Rough figures, taken from calculations and perturbed at random

α-quartz SiO2, missing Si atom paired with a Li_i interstitial; approximate HSE06 (remark: the host may rearrange around v_Si–Li_i(-1)); -1/-2 transition level relative to the CBM (downward) 3.65 eV
monoclinic HfO2, carbon on the oxygen site paired with a Cu_i interstitial; approximate HSE06 (remark: C_O–Cu_i(+5) may not be converged; the host may rearrange around C_O–Cu_i(+4); a level of C_O–Cu_i may be missing); +5/+4 thermodynamic level below the CBM 3.63 eV
wurtzite AlN (space group P63mc), Ga substituting for Al paired with a Zn atom occupying an Al site; approximate HSE06; distance of the +1/0 level below the conduction band 5.16 eV
monoclinic ZrO2, Ge at a site normally held by Zr adjacent to the Sc_Zr substitutional defect; approximate HSE06; energy of the 0/-1 transition below the conduction band bottom 4.74 eV
HfZrO4 (space group Pc), La_Hf substitution, an ordered alloy; approximate HSE06; ε(0/-1) measured down from the conduction band edge 4.96 eV